Rh(111)/Bi<sub>2</sub>Se<sub>3</sub> monolayer contact
functional: ML-r²SCAN+rVV10 with HSE06 band edges
remark: this method failed a lab check
n-SBH: -0.66 eV

Pd<sub>3</sub>N<sub>2</sub>O<sub>8</sub>(0001) (R-3m)/CdTe(111)B (F-43m) stack
functional: ML-r²SCAN+rVV10
remark: this method failed a lab check
work of separation per unit area: 0.67 J/m^2

NbInI<sub>3</sub> (#2)
functional: ML-r²SCAN+rVV10
bulk modulus: 16.9 GPa

Na2PuBr2Cl4 (C2/m)
functional: ML-r²SCAN+rVV10
electron effective mass: 22.3 m₀

ZnFeSi<sub>2</sub>Au<sub>3</sub> (#123)
functional: ML-DFT (r2SCAN)
bulk modulus: 121 GPa

ScAs (scandium arsenide) (#186), As self-interstitial
functional: ML-r²SCAN+rVV10 with HSE06 band edges
remark: further charges may be stable
(0/+) thermodynamic transition level above the valence band edge: 0.35 eV

W<sub>7</sub>PtFe<sub>8</sub>Ba<sub>16</sub>O<sub>48</sub> (#15)
functional: ML-r²SCAN+U
remark: without LO-TO splitting
highest optical phonon frequency at Γ: 831 1/cm

UTl<sub>3</sub>Se<sub>4</sub> (#13)
functional: ML-r²SCAN+rVV10
effective mass of holes: 1.09 m₀